Machine-learning estimates for real and hypothetical materials.

Calculations on KZnAu$_{3}$(CN)$_{6}$ [P312, no. 149] with ML-r2SCAN + spin-orbit coupling yield a spin splitting ΔE$_{VB}$ of 0.08 meV.

Calculations on Ba$_{2}$OsO$_{6}$ [Fm-3m, no. 225] with ML-r2SCAN + spin-orbit coupling yield a band gap E$_{g}$ including spin-orbit coupling (r2SCAN) of 1.35 eV.

With ML-r2SCAN, we obtain for YNi$_{3}$Al$_{2}$ [Cmmm, no. 65] a density of 6.02 g/cm^3.

With ML-r2SCAN, we obtain for Sr$_{2}$Pd$_{2}$In$_{3}$ [C2/m, no. 12] a ratio of bulk modulus to shear modulus of 2.21.

With ML-r2SCAN with HSE06 band edges, we obtain for N on Te's site in Be2TeSe [I-42d] (in the growth that favours it most) (remark: further charges may be stable) a formation energy (charge +1, Fermi level at VBM) of 3.52 eV.

Calculations on La$_{3}$Ru$_{2}$Ga$_{2}$ [P2$_{1}$/m, no. 11] with ML-r2SCAN yield a magnitude of the spin polarization at the Fermi level of 2.8 %.

Calculations on La2Y3B6N2F27 [P-1] with ML-r2SCAN shifted to the HSE06 gap yield a direct optical absorption onset E$_{onset}$ at 1 μm⁻¹ of 7.64 eV.

With ML-r2SCAN, we obtain for X1-La$_{2}$SiO$_{5}$ a gravimetric heat capacity at constant volume (298 K) of 0.390 J g⁻¹ K⁻¹.

With ML-r2SCAN, we obtain for YHf$_{4}$Mg$_{3}$Pt$_{4}$ [R-3, no. 148] a ρλ along the worst axis of 29.5 ×10⁻¹⁶ Ω m².

With ML-r2SCAN+rVV10, we obtain for SnSiSe$_{4}$ [C2/m, no. 12] a bulk modulus (K) of 25 GPa.

With ML-HSE06, we obtain for LaNbO$_{4}$ [C2, no. 5] a birefringence magnitude of 0.091.

Calculations on Au$_{2}$Zn$_{3}$ [Fdd2, no. 43] with ML-r2SCAN+rVV10 yield an average volume per atom of 15.4 Å3/atom.

Calculations on Rb$_{3}$Np$_{2}$PuSe$_{6}$ [C2/m, no. 12] with ML-r2SCAN+rVV10 shifted to the HSE06 gap yield a maximum theoretical PV efficiency for a 0.5-micrometer-thick absorber (direct absorption only) of 25.2 %.

With ML-r2SCAN, we obtain for Co5N2 [C2/c] an average volume per atom of 9.35 Å3/atom.

Calculations on La$_{2}$Mn$_{2}$O$_{7}$ [Pbca, no. 61] with ML-r2SCAN+U yield a spacing of the two lowest conduction bands in the spin channel of the CBM of 0.02 eV.

With ML-r2SCAN, we obtain for CuHfGeO$_{5}$ [C2/c, no. 15] a MFA critical temperature T$_{c}$ of 30 K.

Calculations on C$_{26}$H$_{34}$Cl$_{4}$NOPPd [P1, no. 1] with ML-r2SCAN + spin-orbit coupling yield a SOC-induced conduction-band spin splitting of 0.4 meV.

Calculations on Zn$_{2}$N$_{7}$ [C2/m, no. 12] with ML-r2SCAN shifted to the HSE06 gap yield a direct optical absorption onset E$_{onset}$ at 1 μm⁻¹ of 2.86 eV.

Calculations on V4Ge3Al [P4/mmm] with ML-r2SCAN yield a solar absorptance at zero transmittance of 47.2 %.

With ML-r2SCAN+rVV10, we obtain for C$_{22}$F$_{28}$PtN$_{4}$O$_{6}$ [P-1, no. 2] a predicted slope of the minimum direct gap vs. ln(V/V$_{0}$) of 0.02 eV.

With ML-r2SCAN, we obtain for V$_{6}$PtIn [Pm-3, no. 200] a maximum local spin magnetic moment μ$_{spin}$ within a sphere of 1.01 μB.

Calculations on Ge$_{23.7}$Sn$_{9.7}$O$_{66.7}$ glass with ML-r2SCAN with HSE06's shift (remark: a learned potential made the glass; this method failed a lab check) yield an index of refraction at 633 nm of 1.783.

With ML-r2SCAN, we obtain for SrRuGa$_{2}$ [Pnma, no. 62] an electrical resistivity times electron MFP of 36.5 ×10⁻¹⁶ Ω m².

With ML-r2SCAN + spin-orbit coupling, we obtain for SrNiUO$_{5}$ [C2/c, no. 15] a spin splitting ΔE$_{VB}$ of 0.00 meV.

Calculations on LaFe$_{3}$In [Imma, no. 74] with ML-r2SCAN yield a largest intraband plasma frequency of 2.91 eV.

Calculations on Zr$_{3}$MgZn$_{8}$ [P3m1, no. 156] with ML-r2SCAN yield a density of 7.01 g/cm^3.

Calculations on Rb2Ag3Cl5 [C2/m] with ML-r2SCAN+rVV10 yield a predicted minimum vertical band gap in the presence of SOC of 2.50 eV.

Calculations on Ba$_{3}$Al$_{2}$O$_{5}$Cl$_{2}$ [P2$_{1}$2$_{1}$2$_{1}$, no. 19] with ML-r2SCAN yield a ν of 0.295.

Calculations on Ta2PtC2 [I4/mmm] with ML-r2SCAN yield a dip reflectivity R$_{dip}$ of 42.8 %.

With ML-r2SCAN, we obtain for Cs$_{4}$NpF$_{10}$ [I4/m, no. 87] a Debye temperature from the first moment of the phonon density of states of 360 K.

Calculations on Zn$_{16}$Co$_{3}$O$_{19}$ [R-3, no. 148] with ML-HSE06 yield a largest local moment of 2.65 μB.